{"formula": "Zr10As11", "sg": "P-6m2", "case": "(10-12) surface", "xc": "ML-DFT-PBEsol", "surface energy per unit area [J/m^2]": 1.37}
{"formula": "Ca2H2Zr", "sg": "Fdd2", "case": "neutral H vacancy, H-rich", "xc": "ML-DFT (r2SCAN)", "E_form [eV]": 1.37}
{"formula": "amorphous Al-Zr-Lu-Ti-O (cation ratio Al:Zr:Lu:Ti = 56:22:14:8)", "xc": "ML-r²SCAN+rVV10", "remark": "a learned potential made the glass", "energy of formation ΔE_f [eV/atom]": -3.42}
{"formula": "CoAl(110)/delafossite-structured PtCoO2(01−12)", "xc": "ML-r²SCAN+rVV10", "remark": "this method failed a lab check", "interface separation energy [J/m^2]": 2.78}
{"formula": "W(110)/zabuyelite-structured Li2CO3(001)", "xc": "ML-r²SCAN+rVV10 with HSE06 band edges", "barrier height Φ_Bn [eV]": 3.71}
{"formula": "amorphous HfO2 covered by crystalline ReWN2", "xc": "ML-DFT (r2SCAN)", "remark": "a learned potential made the glass; this method failed a lab check", "Φ_m,eff [eV]": 4.66}
{"formula": "SO3(010)", "sg": "#1", "case": "from the bulk band edges", "xc": "ML-DFT (r2SCAN)", "ionization potential [eV]": 9.96}
{"formula": "Sc5ZnCu6", "sg": "I4/mcm", "xc": "ML-DFT (r2SCAN)", "estimated electronic band gap [eV]": 0.00}